Machine-learning estimates, not calculations

Within ML-predicted r2SCAN+rVV10, I4/mmm Sr4As2O(001) on P2/c InTaO4(11-1) is found to have an interfacial work of separation of 0.99 J/m². Within ML-predicted r2SCAN+rVV10, BeS (110) (F4̄3m) grown on As₂S₃ (010) (P2₁/c) is found to have an interfacial work of separation of 0.23 J/m². Within ML-predicted r2SCAN+rVV10, AlInAs₂ (100) (P4̄m2) [zincblende (110)] grown on SiO₂ (101̄1) (P3₂21) is found to have an interfacial work of separation of 1.52 J/m². ScB₂ (0001) (P6/mmm) grown on HfO₂ (101) (P4₂/nmc) was studied in ML-predicted r2SCAN+rVV10 (remark: this method failed a lab check: work of separation), where its interfacial work of separation equals 2.13 J/m². Within ML-predicted r2SCAN+rVV10, MgAg (111) (Pm3̄m) grown on Sc₂O₂S (0001) (P6₃/mmc) (remark: this method failed a lab check: work of separation) is found to have an interfacial work of separation of 0.82 J/m². Ru (0001) (P6₃/mmc) grown on Pt₂B (0001) (P6₃/mmc) was studied in ML-predicted r2SCAN+rVV10, where its interfacial work of separation equals 4.26 J/m². Within ML-predicted r2SCAN+rVV10, PtAl (110) (P2₁3) grown on Mo₃Al₂C (110) (P4₁32) is found to have an interfacial work of separation of 4.16 J/m². Within ML-predicted r2SCAN+rVV10, Mg₂Sn (111) (Fm3̄m) grown on PbI₂ (0001) (P6₃mc) is found to have an interfacial work of separation of 0.34 J/m². Im-3m Cs(100) on C2/c Li3TaO4(001) was studied in ML-predicted r2SCAN+rVV10 (remark: this method failed a lab check: work of separation), where its interfacial work of separation equals 0.53 J/m². Bi(0001) on TiO2(101) (anatase structure) was studied in ML-predicted r2SCAN+rVV10 (remark: this method failed a lab check: a work of adhesion's change between two substrates), where its interfacial work of separation equals 0.32 J/m². Mo (110) (Im3̄m) grown on CaWO₄ (001) (I4₁/a) was studied in ML-predicted r2SCAN+rVV10 (remark: this method failed a lab check: work of separation), where its interfacial work of separation equals 1.54 J/m². Within ML-predicted r2SCAN+rVV10, MgAg (110) (Pm3̄m) grown on Zr₃AlN (010) (Cmcm) is found to have an interfacial work of separation of 2.8 J/m². Pm-3m VRh3(100) on P4/mmm FePt(101) was studied in ML-predicted r2SCAN+rVV10, where its interfacial work of separation equals 4.72 J/m². Ga (111) (Cmce) grown on MgF₂ (110) (P4₂/mnm) was studied in ML-predicted r2SCAN+rVV10 (remark: this method failed a lab check: work of separation), where its interfacial work of separation equals 0.5 J/m². Ba(110) on ZnO(10−10) (wurtzite structure) was studied in ML-predicted r2SCAN+rVV10 (remark: this method failed a lab check: a work of adhesion's change between two substrates), where its interfacial work of separation equals 1.54 J/m². Fm-3m YB12(110) on F-43m AlSb(110) was studied in ML-predicted r2SCAN+rVV10 (remark: this method failed a lab check: work of separation), where its interfacial work of separation equals 1.74 J/m².